{"compound": "melt-quenched amorphous Zn0.47Sn0.38Ga0.15O1.455", "method": "ML-r²SCAN+rVV10", "remark": "a learned potential made the glass", "E_form [eV atom⁻¹]": -1.72}
{"compound": "lutetium zirconium sulfide (Lu2Zr3S9)", "space_group": "R-3m, rhombohedral", "method": "ML-DFT-HSE06", "estimated band gap Eg [eV]": 1.94}
{"compound": "magnesium gallium oxide (MgGa4O7)", "space_group": "C2/c, monoclinic", "method": "ML-DFT-r2SCAN", "valence-band hole effective mass [m0]": 3.08}
{"compound": "CdBeGe2P4", "space_group": "I-4", "method": "ML-DFT-r2SCAN", "formation enthalpy [eV atom⁻¹]": -0.20}
{"compound": "melt-quenched amorphous In0.47Hf0.32Ga0.21O1.66", "method": "ML-r²SCAN+rVV10", "remark": "a learned potential made the glass", "E_form [eV atom⁻¹]": -2.49}
{"compound": "magnesium germanium nitride (MgGeN2)", "space_group": "I-42d, tetragonal", "system": "magnesium vacancy diffusion, ion charge: 2, path: the easiest", "method": "ML-HSE06 on a learned potential's paths", "migration barrier Em [eV]": 1.14}
{"compound": "lead telluride (100) [Fm-3m]/cobalt digermanide (201) [Cmce] junction", "method": "ML-r²SCAN+rVV10", "remark": "this method failed a lab check", "interface separation energy [J m⁻²]": 0.99}
{"compound": "Sn15Zn2Ti9Zr6O47", "space_group": "Cm, monoclinic", "method": "ML-DFT-HSE06", "estimated band gap Eg [eV]": 2.64}
{"compound": "monolayer α-In2Se3 (tetrahedral indium down)/copper(111)", "method": "ML-r²SCAN+rVV10", "Wad (unrelaxed) [J m⁻²]": 0.70}
{"compound": "InAs1−xPx (x = 0.9375)–Zn0.25Cd0.4375Mg0.3125Te heterointerface on a (001) GaAs substrate", "method": "ML-HSE06+SOC", "remark": "this method failed a lab check", "conduction band offset Ec(Zn0.25Cd0.4375Mg0.3125Te) − Ec(InAs0.0625P0.9375) [eV]": 0.41}
{"compound": "In0.6875Ga0.3125As/GaAs on GaAs(001)", "method": "ML-HSE06+SOC", "remark": "this method failed a lab check", "conduction band offset Ec(GaAs) − Ec(In0.6875Ga0.3125As) [eV]": 0.51}
{"compound": "Bi16Ca12Tl3RbO48", "space_group": "Pmmm, orthorhombic", "method": "ML-DFT-r2SCAN", "shear modulus [GPa]": 56}
{"compound": "CuZn(110) on a TiAl-terminated Ti3AlC(001) (antiperovskite type) substrate", "method": "ML-r²SCAN+rVV10", "remark": "this method failed a lab check", "work of interfacial separation per unit area [J m⁻²]": 2.79}
{"compound": "scandium lanthanum germanide (ScLaGe)", "space_group": "P-62m, hexagonal", "method": "ML-DFT-r2SCAN", "r2SCAN plasma frequency [eV]": 1.56}
{"compound": "Hf2TiO4", "space_group": "C2/m", "method": "ML-DFT-HSE06", "estimated band gap Eg [eV]": 0.09}
{"compound": "manganese rhodium telluride (Mn3RhTe8)", "space_group": "R-3m, rhombohedral", "system": "(10-14) face", "method": "ML-DFT-r2SCAN", "electron work function [eV]": 5.05}
{"compound": "ruthenium manganese germanide (Ru2MnGe)", "space_group": "P4/mmm, tetragonal", "system": "(110) face", "method": "ML-DFT-r2SCAN", "electron work function [eV]": 4.60}
{"compound": "scandium oxide (110) [Ia-3] covered by gallium oxide (01-12) [R-3c]", "method": "ML-r²SCAN+rVV10 with HSE06 band edges", "valence band offset Ev(Ga2O3) − Ev(Sc2O3) [eV]": -0.10}
{"compound": "silver(001) on a B-terminated scandium diboride (0001) (aluminium diboride type) substrate", "method": "ML-r²SCAN+rVV10", "remark": "this method failed a lab check", "work of interfacial separation per unit area [J m⁻²]": 2.89}
{"compound": "indium arsenide (110)/La2Sb interface", "method": "ML-r²SCAN with HSE06 band edges", "remark": "this method failed a lab check", "Schottky barrier to the conduction band [eV]": -0.55}
{"compound": "P4/mmm TiAlN2(001) [rock salt (100)] on Pnma YCuS2(001)", "method": "ML-r²SCAN+rVV10", "remark": "this method failed a lab check", "interface separation energy [J m⁻²]": 1.05}
{"compound": "melt-quenched amorphous La0.57Si0.29Hf0.14O1.715", "method": "ML-r²SCAN+rVV10", "remark": "a learned potential made the glass", "density ρ [g/cc]": 5.79}
{"compound": "(103) Ac2Se2O surface", "space_group": "Immm, orthorhombic", "system": "from the bulk band edges", "method": "ML-DFT-HSE06", "IP [eV]": 5.15}
{"compound": "a-SiO2/a-HfO2 (oxide layer: 75% In + 25% Ti)", "method": "ML-DFT-r2SCAN", "remark": "a learned potential made the glass; this method failed a lab check; the HfO2 is largely crystalline", "Vt shift [V]": -0.111}